Rough figures, taken from calculations and perturbed at random.

The entry for the In0.5Al0.5P/In0.5Ga0.5P(001) heterojunction records the approximate hybrid DFT (HSE06) CBM of In0.5Al0.5P relative to In0.5Ga0.5P as 0.09 eV.
Evaluating the (2−/3−) charge transition level above the VBM for V_Si in sinoite (Si2N2O) (remark: the host may rearrange around v_Si(-2); v_Si(-3) may not be converged; v_Si can rearrange into a lower defect) with approximate hybrid DFT (HSE06) gives 3.74 eV.
The VBM of WSe2 relative to Si3Ge for P63/mmc WSe2(0001) on P-4m2 Si3Ge(110) [diamond structure (100)], according to approximate r²SCAN+rVV10 with HSE06 band edges, is -0.78 eV.
For the interfacial segregation energy relative to bulk Si0.5Ge0.5 of Be in place of Ge or Si at the interface of Si0.5Ge0.5 on Si(110) (1.19×10¹⁴ per cm²) (remark: the alloy is an ordered stand-in), approximate DFT (r2SCAN) yields about 0.11 eV.
Estimated lowest energy found relative to the nearest-neighbour configuration for defects 3.61 Å apart in charge state +2 for the (Cl_C + Sc_Si) complex in 4H-SiC (approximate DFT (r2SCAN)): 0.83 eV.
For the energy difference (Si site in the 3rd atomic plane of Si0.25Ge0.75 minus main interface site) of Zn_Ge or Zn_Si at the Ge/Si0.25Ge0.75(001) heterointerface (1.59·10¹⁴ at./cm²) (remark: the alloy is an ordered stand-in), approximate DFT (r2SCAN) yields 0.14 eV.
Approximate hybrid DFT (HSE06) predicts the (1+/0) charge transition level below the CBM for Hf on Al's site next to a vacancy of O in α-Al2O3 (R-3c) to be about 3.0 eV.
Turning to Na as an interstitial at the interface of Ge on Si(110) (0.8×10¹⁴ per cm²), the approximate DFT (r2SCAN) solute segregation energy ΔE_seg referenced to a bulk-like site in Ge amounts to 0.01 eV.
Applied to the In0.25Ga0.75N/GaN(0001) heterojunction with an interfacial F interstitial (0.95·10¹⁴ at./cm²), approximate DFT (r2SCAN) gives the interfacial segregation energy relative to bulk In0.25Ga0.75N as 0.07 eV.
With the approximate HSE06 + spin-orbit coupling functional, the change in electron Schottky barrier height for phosphorus replacing silicon at site 1 (surrounded by 2 Ge and 2 Si) in atomic layer 3 of sample 3 of an amorphous Ti0.50(Si,Ge)0.50 contact on Si0.5Ge0.5 works out to about -0.39 eV.
In this work, the VBM of InAs relative to GaSb for the interface of InAs on GaSb(001) at the approximate DFT (r2SCAN) level is -0.40 eV.
Property: E_bind (neutral defects, positive = bound); system: the (Ge_Ga + V_Ga) complex in monoclinic Ga2O3 (remark: v_Ga can rearrange into a lower defect); approximate hybrid DFT (HSE06) value: 3.77 eV.
Entry for S replacing P at the interface between In0.5Al0.5P and the In0.5Ga0.5P(001) substrate (1.55·10¹⁴ at./cm²): approximate hybrid DFT (HSE06) solute energy within In0.5Al0.5P referenced to that within In0.5Ga0.5P = about 0.11 eV.
